{"formula": "AlTi4N5", "sg": "No. 166", "xc": "ML-r²SCAN", "incompressibility [GPa]": 288}
{"formula": "Ba2Cu4Ge3Sb", "sg": "No. 115", "xc": "ML-r²SCAN", "incompressibility [GPa]": 67}